Estimated by a model fitted to DFT

SiC, vacancy-assisted Fe on C sites (with V_C) in the +2 charge state, 3C by ML-HSE06 → rate-limiting migration barrier 5.24 eV